Learned estimates of DFT results for real and hypothetical materials.

Formula, Method, Remark, n-type Schottky barrier height [eV]
P6422 TaSi2 (10-11) on Pm-3m LaAlO3 (110), ML-r2SCAN+rVV10 with HSE06 band edges, this method failed a lab check, 0.84
I4/mcm W5Si3(100) on P21/m ZrSe3(001), ML-r2SCAN+rVV10 with HSE06 band edges, this method failed a lab check, 0.15